# Approximate values from a learned model for real and hypothetical materials (not first-principles results)

Calculations on the GaAs/Hg$_x$Zn$_{1-x}$Se (x = 0.3125) heterojunction, (001) orientation, at the in-plane lattice constant of GaAs with ML-HSE06 + SOC (remark: this method failed a lab check) yield a VBM of GaAs relative to Hg$_{0.3125}$Zn$_{0.6875}$Se of 0.5 eV.
Calculations on BaCuCrS3 in Cmcm (at 300 K) with ML-r2SCAN yield an isotopically pure lattice thermal conductivity of 4 W m-1 K-1.
Calculations on migration of the indium interstitial in cubic AgIn$_2$S$_4$ in #227 (path: the easiest) with ML-r2SCAN on a learned potential's paths yield a diffusion energy barrier of 0.5 eV.
Calculations on orthorhombic Li$_2$MnBi$_2$O$_6$ in #43 with ML-r2SCAN+U yield a ΔH$_f$ of -1.7 eV per atom.
With ML-HSE06, we obtain for SnVO3 in Pm-3m an estimated band-gap energy of 0.0 eV.
With ML-HSE06, we obtain for the (010) face of triclinic RbGaH$_4$P$_4$O$_{14}$ in #2 (from the bulk band edges) an ionization potential (IP) of 8.4 eV.
With ML-r2SCAN+rVV10 with HSE06 band edges, we obtain for P3121 GeO2(10-11) on I41/a CaWO4(101) a VBM of GeO$_2$ relative to CaWO$_4$ of -1.0 eV.
With ML-r2SCAN+rVV10, we obtain for amorphous In43Zn37Si20 oxide (remark: a learned potential made the glass) a ρ of 5.5 g cm⁻³.